Estimated by a model fitted to DFT

Formula	Symmetry	Case	Theory	Remark	Result
HfZrO4	Pc	F on the O sublattice paired with the Cd-on-Hf substitution at nearest-neighbour distance, an ordered alloy	ML-estimated HSE06	shallow levels aren't counted	ε(+1/0) above the valence band maximum 0.86 eV
beta-Ga2O3	C2/m	substitutional Na on the Ga site adjacent to the La-on-Ga substitution	ML-HSE06	shallow levels aren't counted	thermodynamic charge transition level (0/-1) from the valence band 1.37 eV
α-Al2O3	-	Lu at a site normally held by Al with C substituting for O as its nearest neighbour	estimated HSE06	shallow levels aren't counted	thermodynamic charge transition level (+1/0) from the valence band 3.09 eV
β-Si3N4	-	Mg_Si-C_i pair	surrogate HSE06	shallow levels aren't counted	transition level above valence band (-1/-2) 3.47 eV
Si-I	-	complex of a substitutional Zn dopant and an interstitial vanadium atom	ML-predicted HSE06 hybrid DFT	shallow levels aren't counted	transition level above valence band (+1/0) 0.44 eV
polar orthorhombic HfO2	-	1NN complex of the O interstitial with Br occupying one O site	ML-predicted HSE06	shallow levels aren't counted	transition level above valence band (+4/+3) 0.45 eV
wurtzite BeO	-	nearest-neighbor pair of Hf in place of one Be atom and a Hf atom occupying a Be site	ML-predicted HSE06	shallow levels aren't counted	thermodynamic -3/-4 level above the valence band 9.55 eV
wurtzite AlN	P63mc	K interstitial beside substitutional Sn on the Al sublattice	ML-HSE06	shallow levels aren't counted	thermodynamic charge transition level (+2/0) from the valence band 3.76 eV